Surrogate-model predictions

estimated r2SCAN+rVV10 predicts that Ce(111) deposited on polar orthorhombic hafnia-structured HfO2(110) (remark: this method failed a lab check: a work of adhesion's change between two substrates) has an interfacial work of separation of 2 J/m^2.
estimated r2SCAN+rVV10 predicts that the cubic ScB12(100)/trigonal Ti3O(10-11) interface has an interfacial work of separation of 4.8 J/m^2.
estimated r2SCAN+rVV10 predicts that the cubic YMg(111)/perovskite GdGaO3(110) interface (remark: this method failed a lab check: work of separation) has an interfacial work of separation of 2.4 J/m^2.
estimated r2SCAN+rVV10 gives the cubic TmAu(111)/cubic GeTe(100) interface (remark: this method failed a lab check: work of separation) an interfacial work of separation of 2 J/m^2.